Estimates for ideal, clean interfaces

ML-r²SCAN+rVV10 run on F-43m BN(110) on Pbca ZnSb(010) finished: work of separation = 0.4 J/m²
ML-r²SCAN+rVV10 run on film of NbRh3(110) on AlGaN2(100) [wurtzite (11-20)] (remark: this method failed a lab check: work of separation) finished: work of separation = 2.8 J/m²
ML-r²SCAN+rVV10 run on film of gallium arsenide (100) on strontium cyanamide (01-12) finished: work of separation = 0.8 J/m²
ML-r²SCAN+rVV10 run on R-3m GeSb2Te4(0001) on P3121 Se(10-10) finished: work of separation = 0.2 J/m²
ML-r²SCAN+rVV10 run on film of iridium(111) on silicon(110) (remark: this method failed a lab check: work of separation) finished: work of separation = 4.6 J/m²
ML-r²SCAN+rVV10 run on P4/mmm FePd(001) on Pm-3m BaMoO3(100) finished: work of separation = 3.3 J/m²
ML-r²SCAN+rVV10 run on film of iridium(111) on Nb3Si2(110) finished: work of separation = 5.7 J/m²
ML-r²SCAN+rVV10 run on P42/mnm IrO2(110) on Pm-3n Mo3Ge(100) finished: work of separation = 3.6 J/m²
ML-r²SCAN+rVV10 run on Fm-3m Au(110) on Pm-3m PrHg(100) finished: work of separation = 3.2 J/m²
ML-r²SCAN+rVV10 run on film of Pd3B(110) on indium antimonide (110) (remark: this method failed a lab check: work of separation) finished: work of separation = 2 J/m²
ML-r²SCAN+rVV10 run on molybdenum(110) deposited on yttrium orthosilicate (−111) (X2 oxyorthosilicate type) (remark: this method failed a lab check: a work of adhesion's change between two substrates) finished: work of separation = 1.4 J/m²
ML-r²SCAN+rVV10 run on film of TiAlN2(001) [rock salt (100)] on LaMg3(110) finished: work of separation = 1.7 J/m²
ML-r²SCAN+rVV10 run on I-43d Y2C3(110) on Pnma SrZrO3(001) (remark: this method failed a lab check: work of separation) finished: work of separation = 1.8 J/m²
ML-r²SCAN+rVV10 run on film of platinum manganese (001) on TlErS2(0001) (remark: this method failed a lab check: work of separation) finished: work of separation = 0.9 J/m²
ML-r²SCAN+rVV10 run on film of molybdenum diselenide (0001) on barium orthovanadate (0001) finished: work of separation = 0.3 J/m²
ML-r²SCAN+rVV10 run on film of platinum(100) on tetragonal molybdenum dioxide (001) finished: work of separation = 2.2 J/m²
ML-r²SCAN+rVV10 run on film of Mo3Te4(10-11) on ruthenium dioxide (110) finished: work of separation = 0.9 J/m²
ML-r²SCAN+rVV10 run on Cmcm Hf3AlN(001) on Fm-3m TiN(100) finished: work of separation = 2.2 J/m²
ML-r²SCAN+rVV10 run on Pm-3m Ni3Si(100) on Pm-3m CsPbF3(100) (remark: this method failed a lab check: work of separation) finished: work of separation = 0.9 J/m²
ML-r²SCAN+rVV10 run on film of NbAu2(10-11) on barium hexafluorostannate (11-20) (remark: this method failed a lab check: work of separation) finished: work of separation = 0.7 J/m²
ML-r²SCAN+rVV10 run on film of ZnPtF6(01-12) on gold(III) oxide (010) finished: work of separation = 0.7 J/m²
ML-r²SCAN+rVV10 run on film of BaSiN2(010) on strontium oxide (100) finished: work of separation = 0.5 J/m²
ML-r²SCAN+rVV10 run on R-3m PdCoO2(01-12) on Immm K2PtS2(011) (remark: this method failed a lab check: work of separation) finished: work of separation = 0.8 J/m²
ML-r²SCAN+rVV10 run on film of tantalum diarsenide (20-1) on vanadium(100) finished: work of separation = 3.7 J/m²
ML-r²SCAN+rVV10 run on film of niobium carbide (100) on RbSmS2(11-20) (remark: this method failed a lab check: work of separation) finished: work of separation = 0.8 J/m²
ML-r²SCAN+rVV10 run on film of rubidium chloride (110) on neodymium scandate (100) finished: work of separation = 0.6 J/m²
ML-r²SCAN+rVV10 run on P-3m1 SrMg2N2(0001) on Fm-3m Cs2ZrCl6(111) finished: work of separation = 0.3 J/m²
ML-r²SCAN+rVV10 run on P63/mmc Ru(10-11) on Ima2 Ca2Al2O5(110) (remark: this method failed a lab check: work of separation) finished: work of separation = 1.5 J/m²
ML-r²SCAN+rVV10 run on film of ruthenium dioxide (101) on calcium cyanamide (01-12) (remark: this method failed a lab check: work of separation) finished: work of separation = 1 J/m²
ML-r²SCAN+rVV10 run on film of Co2Al9(101) on LaMg2(111) finished: work of separation = 2.7 J/m²
ML-r²SCAN+rVV10 run on film of praseodymium(0001) on scandium aluminate (110) (remark: this method failed a lab check: work of separation) finished: work of separation = 1.7 J/m²
ML-r²SCAN+rVV10 run on P63/mmc Sm(0001) on P-3m1 HfS2(0001) (remark: this method failed a lab check: work of separation) finished: work of separation = 2.6 J/m²